| Compound | Space group | Method | Remark | Result |
|---|---|---|---|---|
| RaCdO4F4 | #6 | ML-r2SCAN+U+rVV10 | - | estimated energy band gap 2.2 eV |
| weberite calcium pyroantimonate | - | ML-r2SCAN | - | electronic contribution to the dielectric constant from r2SCAN 3.6 |
| Nb2W3O14 | #8 | ML-r2SCAN+rVV10 | - | G 56 GPa |
| Cd(0001)/PtSe2 monolayer contact | - | ML-r2SCAN+rVV10 with HSE06 band edges | this method failed a lab check | electron barrier height 0.6 eV |
| MnInMg2O6 | #2 | ML-HSE06 | - | estimated energy band gap 1.5 eV |
| MoTe2(0001) (P63/mmc) on La2Hf2O7(110) (Fd-3m) | - | ML-r2SCAN+rVV10 | this method failed a lab check | work of separation 0.3 J m-2 |
| MgSb2Te4 | #135 | ML-r2SCAN | - | G 13 GPa |
| amorphous Ge9Ga3S88 | - | ML-HSE06 | a learned potential made the glass | estimated bandgap energy with band tails omitted 3.0 eV |